Machine-learning estimates, not calculations

{"formula": "beta-Ga2O3", "sg": "C2/m", "case": "Be on Ga's site next to C on Ga's site", "xc": "estimated HSE06", "complex binding energy, Be_Ga(0) + C_Ga(+1) → Be_Ga–C_Ga(+1) [eV]": 0.66}
{"formula": "4H-SiC", "case": "In on the Si sublattice with an interstitial Co atom as its nearest neighbour", "xc": "ML-predicted HSE06", "complex binding energy for total charge 0 [eV]": 0.71}
{"formula": "beta-Si3N4", "case": "Be interstitial with Ge occupying one Si site as its nearest neighbour", "xc": "ML-HSE06", "stabilization energy of the pair in Ge_Si(0) + Be_i(0) → Ge_Si–Be_i(0) [eV]": 1.53}
{"formula": "rhombohedral LaAlO3", "case": "F at an O site beside a B atom occupying a La site", "xc": "ML-predicted HSE06", "stabilization energy of the pair in B_La(+2) + F_O(+1) → B_La–F_O(+3) [eV]": 0.22}
{"formula": "ZnO", "sg": "P63mc", "case": "migration of interstitial Ba, wurtzite, charge +2", "xc": "estimated r2SCAN", "activation energy for migration [eV]": 0.73}
{"formula": "zinc-blende GaAs", "sg": "F-43m", "case": "one In atom in place of a host Ga atom as a nearest neighbour of one Sn atom in place of a host Ga atom", "xc": "ML-predicted HSE06", "pair binding energy for a Fermi level at the valence band's top [eV]": -0.02}
{"formula": "hexagonal BN", "case": "nearest-neighbour pair of the Be_i defect and a single Re atom replacing B", "xc": "surrogate HSE06", "fixed-charge binding energy (q = -1) [eV]": 2.74}
{"formula": "bcc Ta", "case": "vacancy-assisted B on Ta sites (with V_Ta)", "xc": "estimated r2SCAN", "migration barrier [eV]": 1.21}
{"formula": "α-quartz SiO2", "case": "Re substituting for Si adjacent to a single C interstitial", "xc": "surrogate HSE06", "equilibrium binding energy at the conduction band's bottom [eV]": 0.58}
{"formula": "zinc-blende InP", "case": "B_In-Si_In pair", "xc": "surrogate HSE06", "binding energy for all-neutral constituents [eV]": -0.09}
{"formula": "zinc-blende SiGe", "sg": "F-43m", "case": "complex of a Se_Si substitution and Sr at a Ge site, an ordered alloy", "xc": "ML-estimated HSE06", "binding energy for E_F pinned at the valence band's top [eV]": 1.1}
{"formula": "rutile SnO2", "case": "Nb on the Sn site next to Si at an O site", "xc": "ML-predicted HSE06", "binding energy of the +7 complex [eV]": -1.17}
{"formula": "zinc-blende GaP", "sg": "F-43m", "case": "substitutional S on the P sublattice next to interstitial Fe", "xc": "ML-predicted HSE06", "reaction energy gain for S_P(+1) + Fe_i(+1) → S_P–Fe_i(+2) [eV]": -0.49}
{"formula": "α-Al2O3", "case": "Na on Al's site next to Zn on Al's site", "xc": "estimated HSE06", "remark": "shallow levels aren't counted", "thermodynamic charge transition level (0/-1) from the valence band [eV]": 1.19}
{"formula": "polar orthorhombic HfO2", "case": "Na_Hf substitutional defect in the first coordination shell of interstitial Ni", "xc": "estimated HSE06", "binding energy (positive if they attract) (Fermi level at the host's own trapped hole's level) [eV]": 0.7}
{"formula": "wurtzite AlN", "case": "nearest-neighbor pair of interstitial hydrogen and titanium in place of one aluminum atom", "xc": "ML-HSE06", "binding energy (positive if they attract) (between neutral defects) [eV]": 2.6}